AlSb<sub>2</sub>Se<sub>2</sub>Cl<sub>4</sub> [P-1, no. 2] / ML-r²SCAN+rVV10 / elastic tensor component C<sub>33</sub>: 24 GPa
CuSnVSe<sub>4</sub> [Imma, no. 74] / ML-r2SCAN / elastic tensor component C<sub>33</sub>: 101 GPa